Predictions of a model fitted to DFT (not simulated directly).

* tetragonal MgP₂ (P4₃2₁2): ML-r2SCAN electronic permittivity by r2SCAN 6.88
* monoclinic Sr₂InSiP (P2₁/m), v_Si defect: ML-r2SCAN+rVV10 with HSE06 band edges (remark: further charges may be stable) transition level above valence band (+1/0) 0.41 eV
* 3C-Ag(111)/high-temperature hexagonal BaAl₂O₄(101̄0) contact: ML-r2SCAN+rVV10 with HSE06 band edges (remark: this method failed a lab check) electron barrier 2.47 eV
* Ba8La7Mg7Ru8O45 (F-43m): ML-r2SCANh static permittivity 25.0
* AlSb(001)–V₃Rh interface: ML-r2SCAN with HSE06 band edges (remark: this method failed a lab check) electron barrier 1.12 eV
* monoclinic ordered AgAlTe₀.₅S₁.₅ (C2), v_Ag defect, in the growth that favours it most: ML-r2SCAN with HSE06 band edges (remark: further charges may be stable) formation energy with Fermi level in mid gap 0.21 eV
* monoclinic SnWO₃ (P2₁/c), neutral v_Sn defect, Sn-rich: ML-r2SCAN defect formation energy 1.10 eV
* orthorhombic Ga₂Se₂S (Imm2): ML-HSE06 estimated band gap 2.33 eV
* tetragonal Sr₄MnAlSi₂PdSe₇ (I4̄): ML-r2SCAN+rVV10 estimated band gap 0.54 eV
* tetragonal K₂NaOBr (P4/mmm), O_K defect: ML-r2SCAN with HSE06 band edges (remark: further charges may be stable) transition level above valence band (+1/0) 0.63 eV
* (100) tetragonal Hf₇Zr₈WO₃₂ surface (I4̄2m): ML-r2SCAN surface energy 1.58 J/m²
* a-Ge₀.₄₆Se₀.₃₂Si₀.₂₂: ML-r2SCAN (remark: a learned potential made the glass) static dielectric constant 16.0
* trigonal Nb₄Mo₅ (P3̄m1): ML-r2SCAN estimated band gap 0.00 eV
* trigonal Pt₃GeSe₅ (P3̄): ML-r2SCAN+rVV10 shear modulus 39.3 GPa
* LuTa gate on a-ZrO₂: ML-r2SCAN (remark: a learned potential made the glass; this method failed a lab check) effective work function 3.58 eV
* monoclinic Lu₂Ti₄O₁₁ (C2/c), Ca_Lu defect: ML-HSE06 (remark: further charges may be stable) transition level above valence band (+1/0) 0.59 eV
* cubic MgRuIrRh (F4̄3m): ML-r2SCAN energy of formation -0.14 eV per atom
* Rh(111) coating on Mn5Si3-structured Ti₅Si₃(101̄0): ML-r2SCAN+rVV10 (remark: this method failed a lab check) work of separation 5.35 J/m²
* tetragonal Lu₅Sc₅Pt₈Cu₂Sn₂Sb₈ (I4̄), temperature: 300: ML-r2SCAN mean lattice thermal conductivity with one isotope of each element at 300 K by the Boltzmann equation in r2SCAN 4.1 W/(m K)
* (0001) trigonal ZrAu₅ surface (P3̄m1): ML-r2SCAN work function 4.81 eV
* orthorhombic Ag₂FeBr₄ (Cmmm): ML-HSE06 estimated band gap 2.64 eV
* monoclinic Zn₃SeS₂ (Cc), neutral v_S defect, S-rich: ML-r2SCAN+rVV10 defect formation energy 4.07 eV
* YScTe2SeS (P-1), (301) surface, from the bulk band edges: ML-r2SCAN ionization potential 5.32 eV
* R-3m Sb2Te3(0001) on P-3m1 Sm2O2Se(01-11), fit 2: ML-r2SCAN+rVV10 with HSE06 band edges (remark: 4f levels left out) valence offset (film less substrate) 0.45 eV
* a-Al₀.₅Hf₀.₃₇Si₀.₁₃O₁.₇₅: ML-r2SCAN (remark: a learned potential made the glass) static dielectric constant 11.5
* Rb3Mg2Cl9 (Cmc21): ML-r2SCAN+U+rVV10 hole mass 4.7 m_e
* hexagonal Ca₅Ni₅Pb (P6̄m2): ML-r2SCAN resistivity at 300 K 33.4 μΩ cm
* Sc3GeN (Cmmm): ML-r2SCAN plasma frequency 2.82 eV
* tetragonal La₂NiSb₂ (P4̄m2): ML-r2SCAN resistivity at 300 K 91 μΩ cm
* a-Se₀.₆Te₀.₁₇Ga₀.₁₆As₀.₀₇: ML-r2SCAN+D3 (remark: a learned potential made the glass) formation energy -0.18 eV/atom
* In₂AsP(110)–ZrNi₂Si₂ interface: ML-r2SCAN with HSE06 band edges (remark: this method failed a lab check) electron barrier -0.09 eV
* bilayer ZrNI: ML-r2SCAN+rVV10 (remark: this method failed a lab check) work of separation 0.261 J/m²